ML-r2SCAN predicts that ScLaBaSi2 (#127) has a predicted band gap of 0.0 eV.